Compound  Method  Work per unit area to rigidly separate the interface [J m-2]
aluminum(100)/1L-α-In2Se3 (octahedral indium down)  ML-r2SCAN+rVV10  4.03
vanadium nitride (100)/1L-ZrS2  ML-r2SCAN+rVV10  0.86
copper(111)/1L-InSe  ML-r2SCAN+rVV10  0.76
monolayer GaSe on Co(0001)  ML-r2SCAN+rVV10  0.81
lead(100)/1L-GaTe  ML-r2SCAN+rVV10  0.28
osmium(10-10)/1L-BiOI  ML-r2SCAN+rVV10  0.83
tantalum(111)/1L-GaTe  ML-r2SCAN+rVV10  4.33
niobium nitride (100)/1L-SnS2  ML-r2SCAN+rVV10  2.91